These notes report only estimates from a machine-learned model of what the named methods would give, not calculations or measurements. Some random noise has been added.

Q: What is the surrogate HSE06 pair stabilization energy (energy saved by combining two neutral defects into a neutral complex) for the first-neighbour pair formed by one As atom in place of a host La atom and S substituting for O in La2O3 (P-3m1)? A: 0.1 eV.
Within surrogate HSE06, the neutral-pair binding energy (positive when the pair is more stable than its separate neutral parts) for an interstitial Ti atom paired with interstitial Li at nearest-neighbour distance in rutile SnO2 comes to 0.4 eV.
Our surrogate HSE06 estimate of the defect-pair binding energy for one Ti atom in place of a host Be atom directly beside Si on the O sublattice in BeO (remark: all defects neutral) is 3.38 eV.
Going by surrogate HSE06, the neutral complex binding energy for an extra H atom between lattice sites directly beside an extra Zn atom between lattice sites in WS2 (P63/mmc) should be 1.44 eV.
This section concerns the C_O substitutional defect adjacent to Fe occupying one Ga site in Ga2O3 (C2/m) (remark: all defects neutral), whose defect-defect binding energy in surrogate HSE06 is about 0.8 eV.
The entry for a complex of C at a site normally held by O and one Se atom in place of a host O atom at nearest-neighbour separation in BeO records the surrogate HSE06 binding energy (separated minus paired, all defects neutral) as 2.28 eV.
Here the pair binding strength (energy by which the neutral pair lies below its separate neutral constituents) for interstitial Cl and a single C atom replacing N side by side in cubic BN is given by surrogate HSE06 as about 1.94 eV.
What does surrogate HSE06 give for the binding energy (neutral pair relative to its separate neutral parts, positive if bound) of Bi on the Ga sublattice directly beside the Sb monovacancy in zinc-blende GaSb? 2.9 eV.
The value we adopt for the surrogate HSE06 defect-pair binding energy (all species neutral, positive for attraction) of one Zn atom adsorbed on the sheet with the Zr adatom as its nearest neighbour in monolayer MoSe2 is about 0.80 eV.
Method: surrogate HSE06; property: binding energy (cost of moving the two defects far apart, all species neutral); structure: the Bi-on-Cu substitution adjacent to one Si atom in place of a host O atom in Cu2O (Pn-3m); value: 1.52 eV.
The value we adopt for the surrogate HSE06 binding energy of the nearest-neighbour pair of a single Ta adatom and Fe occupying one Mo site in monolayer MoS2 (remark: all defects neutral) is 3.95 eV.
The surrogate HSE06 neutral-state binding energy for Cr occupying one Ca site adjacent to an interstitial Ta atom in CaF2 (Fm-3m) is 4.19 eV.
Entry for monoclinic HfO2 containing the Ti interstitial and substitutional Ba on the Hf site as nearest neighbours: surrogate HSE06 binding energy (energy released when two neutral defects form a neutral pair) = 6.2 eV.
Within the surrogate HSE06 approximation, the pair stabilization energy (energy saved by combining two neutral defects into a neutral complex) for tetragonal SrTiO3 with a vacancy left by a missing Sr atom sitting right next to substitutional Zn on the Sr site takes the value 0.14 eV.
With exchange and correlation described by surrogate HSE06, the pair dissociation energy (energy needed to split the neutral pair into isolated neutral defects) for a single P atom replacing Mo next to the Zr adatom in monolayer MoSe2 is 3.9 eV.
The short answer is that the surrogate HSE06 pair stabilization energy (energy saved by combining two neutral defects into a neutral complex) for the In-on-N substitution adjacent to a single Cr atom replacing Si in orthorhombic Si2N2O is about 1.1 eV.
